Surrogate-model predictions for materials that may not exist:

crystal  functional  remark  valence offset (film less substrate) [eV]
monoclinic Y2MoO6(100)/wolframite InNbO4(010) heterojunction  ML-r²SCAN+rVV10 with HSE06 band edges  -  0.84
matlockite-type PbBrF(001)/monoclinic PrCuS2(001) heterojunction  ML-r²SCAN+rVV10 with HSE06 band edges  4f levels left out  -1.94
cubic Li2Se(110)/cubic Cu3TaS4(100) heterojunction  ML-r²SCAN+rVV10 with HSE06 band edges  -  0.24
P42/mnm CoF2(101) on P63/mmc InSe(0001)  ML-r²SCAN+rVV10 with HSE06 band edges  -  -1.57
cubic CdSe(110)/chalcopyrite CuAlTe2(110) heterojunction  ML-r²SCAN+rVV10 with HSE06 band edges  -  -0.92
trigonal MgO2H2(0001)/cubic NbRuSb(110) heterojunction, coincidence cell 2  ML-r²SCAN+rVV10 with HSE06 band edges  -  -3.82
P3121 BiPO4(10-10) on P4/nmm SnO(001)  ML-r²SCAN+rVV10 with HSE06 band edges  -  -3.77
C2/m Ga2O3(100) on Amm2 BaTiO3(100)  ML-r²SCAN+rVV10 with HSE06 band edges  -  -0.28
orthorhombic Bi2GeO5(100)/cubic BP(110) heterojunction  ML-r²SCAN+rVV10 with HSE06 band edges  -  -2.21
half-Heusler VFeSb(110)/tetragonal CuAlSe2(110) heterojunction  ML-r²SCAN+rVV10 with HSE06 band edges  -  0.74
F-43m AlP(110) on I4/mmm Sr2TiO4(001), fit 2  ML-r²SCAN+rVV10 with HSE06 band edges  -  2.21
zinc-blende AlSb(110)/cubic Y2Ti2O7(100) heterojunction  ML-r²SCAN+rVV10 with HSE06 band edges  -  3.40
Pnnm OsP2(010) on R-3m GaGeTe(0001)  ML-r²SCAN+rVV10 with HSE06 band edges  -  -0.99
R-3c FeBO3(10-14) on C2/c Al2Ge2O7(100)  ML-r²SCAN+rVV10 with HSE06 band edges  -  0.02
cubic MgS(100)/rhombohedral RbErS2(10-14) heterojunction  ML-r²SCAN+rVV10 with HSE06 band edges  4f levels left out  -0.18
orthorhombic FeP2(010)/tetragonal LaOF(101) heterojunction  ML-r²SCAN+rVV10 with HSE06 band edges  -  2.00
rhombohedral KLuS2(0001)/trigonal B2O3(01-11) heterojunction  ML-r²SCAN+rVV10 with HSE06 band edges  -  6.74
orthorhombic LaInO3(100)/1:2 ordered perovskite Ba3MgNb2O9(01-11) heterojunction  ML-r²SCAN+rVV10 with HSE06 band edges  -  0.24
P-3m1 SrMg2As2(0001) on P63mc CdBr2(0001) [4H polytype]  ML-r²SCAN+rVV10 with HSE06 band edges  -  3.81
rhombohedral InF3(01-12)/tetragonal Ba2TiSi2O8(100) heterojunction  ML-r²SCAN+rVV10 with HSE06 band edges  -  -2.28
P3121 Te(10-10) on Pn-3m Cu2O(110)  ML-r²SCAN+rVV10 with HSE06 band edges  -  0.54
Cmcm Sr2Ta2O7(010) on Fm-3m PbSe(100)  ML-r²SCAN+rVV10 with HSE06 band edges  -  -3.21
tetragonal InGaAs2(112) [zincblende (110)]/hexagonal WS2(0001) heterojunction  ML-r²SCAN+rVV10 with HSE06 band edges  -  0.42
cubic K2Pt(110)/rhombohedral BiFeO3(11-20) heterojunction  ML-r²SCAN+rVV10 with HSE06 band edges  -  1.08
rhombohedral LaAlO3(01-12)/cubic InP(110) heterojunction, coincidence cell 2  ML-r²SCAN+rVV10 with HSE06 band edges  -  -1.87
F-43m GaP(110) on Cmce Ba2PdF6(100)  ML-r²SCAN+rVV10 with HSE06 band edges  -  2.79
Fm-3m LuN(100) on Pnnm RuAs2(010), fit 2  ML-r²SCAN+rVV10 with HSE06 band edges  -  0.57
cubic Ba2MgWO6(111)/TiO2(100) (P4_2/mnm) heterojunction  ML-r²SCAN+rVV10 with HSE06 band edges  -  1.94
I-42m Ag2BaGeS4(001) on Fm-3m PbSe(100)  ML-r²SCAN+rVV10 with HSE06 band edges  -  -0.61
hexagonal CdS(10-10)/trigonal Ge2Sb2Te5(0001) heterojunction  ML-r²SCAN+rVV10 with HSE06 band edges  -  -1.31
tetragonal Ga2AsP(001) [zincblende (100)]/orthorhombic Ag3PS4(010) heterojunction  ML-r²SCAN+rVV10 with HSE06 band edges  -  0.92
α-Mg3Sb2(10-11)/cubic InP(111)A heterojunction, coincidence cell 3  ML-r²SCAN+rVV10 with HSE06 band edges  -  0.72